Approximate values: calculated results with some random noise added.

For reference, the approximate r2SCAN+rVV10 with HSE06 band edges CBM of Mo<sub>0.5</sub>W<sub>0.5</sub>S<sub>2</sub> relative to WTe<sub>2</sub> for a vertical Mo<sub>x</sub>W<sub>1−x</sub>S<sub>2</sub> (x = 0.5)/WTe<sub>2</sub> heterostructure of monolayers is about -0.8 eV.
When a vertical WSTe/phosphorene heterostructure of monolayers is treated with approximate r2SCAN+rVV10 with HSE06 band edges, the CBM of WSTe relative to phosphorene is 0.89 eV.
With approximate r2SCAN+rVV10 with HSE06 band edges, the CBM of BN relative to Bi<sub>2</sub>Te<sub>3</sub> for a vertical BN/Bi<sub>2</sub>Te<sub>3</sub> heterostructure of monolayers is 3.98 eV.
The table lists the approximate r2SCAN+rVV10 with HSE06 band edges CBM of BiOCl relative to HfS<sub>2</sub> for a vertical BiOCl/HfS<sub>2</sub> heterostructure of monolayers as about -0.1 eV.
The approximate r2SCAN+rVV10 with HSE06 band edges functional places the CBM of SnS relative to BiClTe for SnS on BiClTe at 1.5 eV.
Next is a vertical SnSe<sub>2</sub>/SnS<sub>2</sub> heterostructure of monolayers, where approximate r2SCAN+rVV10 with HSE06 band edges puts the CBM of SnSe<sub>2</sub> relative to SnS<sub>2</sub> at about 0.17 eV.
For the CBM of GaSe relative to GaGeTe for a vertical GaSe/GaGeTe heterostructure of monolayers, the approximate r2SCAN+rVV10 with HSE06 band edges value is about 0.5 eV.
This section concerns MoTe2 on SnSe2 (remark: unreliable, as it has next to no gap), whose CBM of MoTe<sub>2</sub> relative to SnSe<sub>2</sub> in approximate r2SCAN+rVV10 with HSE06 band edges is 0.85 eV.
The CBM of WSSe relative to ZrS<sub>2</sub> obtained with approximate r2SCAN+rVV10 with HSE06 band edges for a vertical WSSe/ZrS<sub>2</sub> heterostructure of monolayers is about 1.08 eV.
